Estimates, from a fitted model

Columns: ML-estimated coefficient of thermal expansion [10⁻⁶/K]; ML-estimated energy of formation [eV/atom]
beryllium tantalum arsenide Be2TaAs3: 6.3 -0.35
zinc silver antimonide ZnAgSb: 20.3 -0.07
GaAsSe: 12.3 -0.53
lead cadmium telluride Pb0.89Cd0.11Te: 20.6 -0.36
Ca5P3O12.71F0.29H0.025 (P6_3/m, No. 176): 12.8 -3.31
NbAlH2O5: 9.7 -2.46
Cs2LiCdInF8: 23.0 -2.85
cerium samarium oxide Ce0.2Sm0.8O1.75: 9.3 -3.74
SrAl0.3Mn0.7O2: 11.5 -2.83
Pr-Be compound PrBe13 (Fm-3c, No. 226): 8.3 -0.15
HfSeO4: 9.6 -2.36
Al-Cr compound Al2Cr (P6/mmm, No. 191): 15.7 -0.15
calcium vanadium nickel oxide CaV2Ni2O8: 9.3 -2.27
GdRh2B2C: 6.9 -0.61
Cd6H2Pb4S2O19: 13.4 -1.36
barium molybdenum iridium oxide BaMoIrO5 (C2/c, No. 15): 9.6 -2.03